| compound | symmetry | system | theory | remark | result |
|---|---|---|---|---|---|
| zirconium cobalt nickel phosphide ZrCoNi2P | Cmce, No. 64 | - | ML-r2SCAN+rVV10 | - | B0 212 GPa |
| intermetallic Ni4Cu5 | P-3m1, No. 164 | neutral vacancy on the nickel sublattice (V(Ni)), in the nickel-rich limit | ML-r2SCAN | - | formation enthalpy 1.2 eV |
| HfNi2Ga/GaN(0001) interface | - | - | ML-r2SCAN with HSE06 band edges | this method failed a lab check | electron Schottky barrier 0.6 eV |
| MoSSe monolayer (Se side down) in contact with Cu3Au(111) | - | - | ML-r2SCAN+rVV10 | - | unrelaxed interfacial cleavage energy 0.7 J m⁻² |
| Ir3O2Sn | P63/mmc | - | ML-r2SCAN | - | enthalpy of formation -0.4 eV per atom |
| intermetallic Zr5Ir2Bi2 | Cmce, No. 64 | Ir–Bi exchange defect, charge: 0 | ML-r2SCAN | - | formation energy of a pair of neighbouring anti-site defects 1.8 eV |
| LaOI | P4/nmm, No. 129 | - | ML-rev-vdW-DF2 | - | enthalpy of formation -2.9 eV per atom |
| intermetallic Au6ZnBi | Pmm2, No. 25 | - | ML-r2SCAN | - | enthalpy of formation 0.0 eV per atom |
| γ-Mg2GeO4 | - | boron on the germanium site (B(Ge)) | ML-r2SCAN with HSE06 band edges | further charges may be stable | transition level ε(1-/0) measured from the VBM 2.1 eV |
| amorphous Zr47Sn20Ti18Si15 oxide | - | - | ML-r2SCAN | a learned potential made the glass | static relative permittivity εr 18 |
| NaIn4Ag4Br7F6 | P-1 | - | ML-HSE06 | - | electronic contribution to the dielectric constant 3.8 |
| SnRuS | P21/c | - | ML-r2SCAN | - | predicted energy band gap 0.0 eV |